Estimated by a model fitted to DFT

{"formula": "L12 ScRh3(100)/orthorhombic SrNbO3(101) interface", "xc": "ML-predicted r2SCAN+rVV10", "work of interfacial separation [J/m^2]": 3.4}
{"formula": "Pnma ThSe2(001) on F-43m BP(100)", "xc": "ML-predicted r2SCAN+rVV10", "work of interfacial separation [J/m^2]": 1.5}